Q: What does ML-r²SCAN give for amorphous Mg43La32Si25 oxide (remark: a learned potential made the glass)?
A: The formation energy is -3.22 eV/atom.

Q: What does ML-r²SCAN give for amorphous Si28.6Ti5.4O62N4 (remark: a learned potential made the glass)?
A: The formation energy is -2.81 eV/atom.

Task: estimate the ML-r²SCAN result for amorphous Sb84Al16 oxide (remark: a learned potential made the glass).
Answer: formation energy -1.95 eV/atom

Task: estimate the ML-r²SCAN result for amorphous Si71Rh29 oxide (remark: a learned potential made the glass).
Answer: formation energy -2.62 eV/atom

Task: estimate the ML-r²SCAN result for amorphous Mg/La/Si-doped SrO (9 cation % Mg, 7 cation % La and 4 cation % Si) (remark: a learned potential made the glass).
Answer: formation energy -2.83 eV/atom

Q: What does ML-r²SCAN give for amorphous Mg20.3Si15.8Y5Sr4.1O38.5N16.5 (remark: a learned potential made the glass)?
A: The formation energy is -2.47 eV/atom.

Task: estimate the ML-r²SCAN result for amorphous Al-doped SiO2 (16 cation % Al) (remark: a learned potential made the glass).
Answer: formation energy -2.93 eV/atom

Task: estimate the ML-r2SCAN+D3 result for amorphous SiTe5Se4 (remark: a learned potential made the glass).
Answer: formation energy -0.04 eV/atom

Task: estimate the ML-r²SCAN result for amorphous Ta16.8Si12.3Y2.5O64.3N4.1 (remark: a learned potential made the glass).
Answer: formation energy -2.86 eV/atom

Task: estimate the ML-r²SCAN result for amorphous Si71Al22La7 oxide (remark: a learned potential made the glass).
Answer: formation energy -3.01 eV/atom

Q: What does ML-r²SCAN give for amorphous Si26.1La9.6Ti2.7O41.3N20.4 (remark: a learned potential made the glass)?
A: The formation energy is -2.48 eV/atom.

Q: What does ML-r²SCAN give for amorphous La23Si15.4O54.2N7.4 (remark: a learned potential made the glass)?
A: The formation energy is -3.20 eV/atom.

Q: What does ML-r2SCAN+D3 give for amorphous Ge17Te57Se26 (remark: a learned potential made the glass)?
A: The formation energy is 0.01 eV/atom.

Task: estimate the ML-r2SCAN+D3 result for amorphous As54Ga7Se30S9 (remark: a learned potential made the glass).
Answer: formation energy -0.07 eV/atom

Task: estimate the ML-r²SCAN result for amorphous Si32.6Y1.7O61.8N3.9 (remark: a learned potential made the glass).
Answer: formation energy -2.81 eV/atom

Q: What does ML-r2SCAN+D3 give for amorphous germanium-silicon-tellurium (48 at.% Ge, 19 at.% Si and 33 at.% Te) (remark: a learned potential made the glass)?
A: The formation energy is 0.05 eV/atom.

Task: estimate the ML-r2SCAN+D3 result for amorphous gallium-silicon-antimony (75 at.% Ga, 14 at.% Si and 11 at.% Sb) (remark: a learned potential made the glass).
Answer: formation energy -0.39 eV/atom

Q: What does ML-r²SCAN give for amorphous Al-Mg-Sr-O (cation ratio Al:Mg:Sr = 55:40:5) (remark: a learned potential made the glass)?
A: The formation energy is -3.02 eV/atom.

Q: What does ML-r2SCAN+D3 give for amorphous gallium-arsenic-selenium (6 at.% Ga, 29 at.% As and 65 at.% Se) (remark: a learned potential made the glass)?
A: The formation energy is -0.09 eV/atom.

Q: What does ML-r2SCAN+D3 give for amorphous gallium-germanium-antimony-sulfur (19 at.% Ga, 38 at.% Ge, 6 at.% Sb and 37 at.% S) (remark: a learned potential made the glass)?
A: The formation energy is -0.25 eV/atom.

Q: What does ML-r2SCAN+D3 give for amorphous germanium-selenium-sulfur (25 at.% Ge, 56 at.% Se and 19 at.% S) (remark: a learned potential made the glass)?
A: The formation energy is -0.15 eV/atom.

Q: What does ML-r²SCAN give for amorphous As97Sc3 oxide (remark: a learned potential made the glass)?
A: The formation energy is -1.82 eV/atom.

Task: estimate the ML-r2SCAN+D3 result for amorphous Si13Sb9S78 (remark: a learned potential made the glass).
Answer: formation energy -0.24 eV/atom

Task: estimate the ML-r²SCAN result for amorphous Ge-Y-Ti-O (cation ratio Ge:Y:Ti = 56:24:20) (remark: a learned potential made the glass).
Answer: formation energy -2.68 eV/atom

Task: estimate the ML-r2SCAN+D3 result for amorphous Ge24Si17Sb10Te46Se3 (remark: a learned potential made the glass).
Answer: formation energy 0.05 eV/atom

Task: estimate the ML-r2SCAN+D3 result for amorphous silicon-arsenic-tellurium (39 at.% Si, 5 at.% As and 56 at.% Te) (remark: a learned potential made the glass).
Answer: formation energy 0.02 eV/atom

Task: estimate the ML-r²SCAN result for amorphous Si71Y29 oxynitride with 40% N (remark: a learned potential made the glass).
Answer: formation energy -2.37 eV/atom

Task: estimate the ML-r2SCAN+D3 result for amorphous As22Si15Ge6S57 (remark: a learned potential made the glass).
Answer: formation energy -0.34 eV/atom

Task: estimate the ML-r2SCAN+D3 result for amorphous germanium-silicon-tellurium (26 at.% Ge, 8 at.% Si and 66 at.% Te) (remark: a learned potential made the glass).
Answer: formation energy 0.05 eV/atom

Task: estimate the ML-r²SCAN result for amorphous Y-Al-Si-O (cation ratio Y:Al:Si = 46:29:25) (remark: a learned potential made the glass).
Answer: formation energy -3.40 eV/atom

Q: What does ML-r²SCAN give for amorphous As56Sc31Ti13 oxide (remark: a learned potential made the glass)?
A: The formation energy is -2.54 eV/atom.

Q: What does ML-r2SCAN+D3 give for amorphous germanium-selenium (24 at.% Ge and 76 at.% Se) (remark: a learned potential made the glass)?
A: The formation energy is -0.12 eV/atom.